monoclinic Cs3Ag(PO4)2(20-3) slab [C2/m, monoclinic]
functional: ML-r2SCAN+U+rVV10
VBM depth below vacuum: 5.5 eV